Provenance: each value below was estimated by a machine-learned model emulating the named method, and none was calculated or measured. Some random noise has been added.

For the first-neighbour pair formed by one Bi atom in place of a host Ge atom and a substitutional S atom in germanium, the defect binding energy (pair and separate parts all uncharged, positive means bound) at the surrogate HSE06 level of theory is 0.98 eV.
For an interface holding 6.7 atoms of F per square nanometre between In(101) and fluorite-type CeO2(111) (remark: not checked against measurements), the impurity-modified work of separation expected from surrogate r2SCAN is about 1.2 J/m².
For the N interstitial and Se substituting for As in adjacent positions in the AlAs lattice, the surrogate HSE06 pair binding energy (energy of the isolated neutral defects minus that of the neutral pair) is about 1.4 eV.
The work of separation (relaxed, with the impurity staying on whichever surface gives the lower energy) for Sr(111) in contact with W2B(101) (CuAl2 structure) across an interface containing B at 4.1 atoms per nm² (remark: not checked against measurements), according to surrogate r2SCAN, is 1.7 J/m2.
For a layer of In(101) on a substrate of fluorite-type CoSi2(110) with C at 10.0 atoms per nm² sandwiched between them (remark: this method has passed no lab check, and failed one on pairs that react), the interfacial work of separation at the surrogate r2SCAN+rVV10 level of theory is 1.25 J/m2.
Going by surrogate r2SCAN, the interface segregation energy (lowest-energy interface site minus semiconductor bulk site) for the Mg_Si substitutional defect at the junction of VRh and Si(001) (remark: an idealized interface) should be -2.8 eV.
Estimated interstitial detachment energy (cost of moving the added interstitial far from the cluster, all species neutral) for an interstitial Cr atom trapped by a complex of one vacancy and one Al on adjoining lattice sites in silicon (surrogate HSE06): 2.5 eV.
We report the surrogate r2SCAN segregation energy per dopant atom for Nb at an interstitial site at the plane of contact between Sb and Si(001) (remark: an idealized interface) as about -0.4 eV.
For substitutional S on the Se site and P at a site normally held by Zn side by side in ZnSe, the surrogate HSE06 neutral-pair binding energy (positive when the pair is more stable than its separate neutral parts) is 0.95 eV.
For a complex of substitutional Nb on the Si site and Cu occupying one Ge site at nearest-neighbour separation in SiGe, ordered as zinc blende (the real alloy is random), the binding energy (neutral pair relative to its separate neutral parts, positive if bound) expected from surrogate HSE06 is 2.2 eV.
Result for a layer of Mg(0001) on a substrate of rock salt-type LiF(110) with 1.2e15 atoms/cm² of C sandwiched between them (remark: not checked against measurements), surrogate r2SCAN level, separation energy per unit area (after relaxation, impurity kept on the side that minimizes the energy): 1.0 J/m².
Modelling substitutional Au on the Si site adjacent to one Ru atom in an interstitial position in Si (Fd-3m) with surrogate HSE06, one finds that the binding energy (drop in energy from two distant neutral defects to one neutral pair) is about 1.81 eV.
The surrogate HSE06 capture energy (drop in energy on adding one neutral interstitial to the neutral cluster) for an extra S atom between lattice sites added to the vacancy-dopant cluster Zn2V in silicon is 5.44 eV.
Turning to the first-neighbour pair formed by an interstitial Li atom and an interstitial Mn atom in Cu2O (Pn-3m) (remark: all defects neutral), the surrogate HSE06 defect-pair binding energy amounts to 1.56 eV.
Estimated association energy (energy released on pairing, with all species neutral) for bulk hexagonal BN with one Na atom in an interstitial position sitting right next to the Na_B substitutional defect (surrogate HSE06): 5.66 eV.
For the Ni(001)/O-ended delafossite-type PtCoO2(0001) junction incorporating a sheet density of 7.3e14 N atoms per cm² (remark: not checked against measurements), the surrogate r2SCAN relaxed separation energy per unit area is about 1.9 J/m².
The surrogate r2SCAN value of the relaxed separation energy per unit area for Ta-ended TaN(0001) (tungsten carbide structure) covered first with 12.0 F atoms per square nanometre and then with Ni(111) (remark: not checked against measurements) is 0.23 J/m².
